# Learned estimates of DFT results for possibly hypothetical materials

2L-CoAs2O3I2 by ML-r2SCAN+rVV10 (remark: this method failed a lab check) → work of adhesion 0.23 J/m2
MgCo2RuC in P4/mmm by ML-r2SCAN → ΔHf 0.1 eV per atom